Rough figures, taken from calculations and perturbed at random

A defect pair of a Cl-on-O substitution and the O vacancy in baddeleyite (zirconia) was studied in approximate HSE06, where its charge-state transition level (0/-) referenced to the VBM equals 4.81 eV.